Rough figures, taken from calculations and perturbed at random

wurtzite gallium nitride, pair made of In at the Ga position and P at the N position by approximate HSE06 → binding energy (positive if they attract) (In_Ga(0) + P_N(0) → In_Ga–P_N(0)) -0.3 eV
monoclinic HfO2 (P21/c), Sc on Hf's site next to Si on Hf's site by approximate HSE06 → binding energy (positive if they attract) (Sc_Hf(-1) + Si_Hf(+1) → Sc_Hf–Si_Hf(0)) 0.57 eV
wurtzite aluminum nitride (P63mc, No. 186), pair made of Zn at the Al position and Zn at the Al position by approximate HSE06 → transition level above valence band (0/-1) 0.17 eV
α-alumina (R-3c, No. 167), pair made of C at the O position and Zr at the Al position by approximate HSE06 (remark: C_O–Zr_Al(+5) may not be converged; the host may rearrange around C_O–Zr_Al(+5); C_O(+4) may not be converged) → binding energy (positive if they attract) (C_O(+4) + Zr_Al(+1) → C_O–Zr_Al(+5)) -1.22 eV
alpha-quartz silica (P3221, No. 154), pair made of F at the O position and a missing Si atom by approximate HSE06 → transition level above valence band (0/-1) 3.62 eV
4H-silicon carbide (P63mc, No. 186), pair made of Al at the Si position and Si on the C site by approximate HSE06 → binding energy (positive if they attract) (Al_Si(-1) + Si_C(0) → Al_Si–Si_C(-1)) -0.03 eV
monoclinic gallium oxide, pair made of Be at the Ga position and C at the O position by approximate HSE06 → transition level above valence band (-1/-2) 4.14 eV
HfZrO4 (Pc), vacancy of O next to interstitial H, an ordered alloy by approximate HSE06 (remark: the atom fills the vacancy) → binding energy (positive if they attract) (between neutral defects) 3.51 eV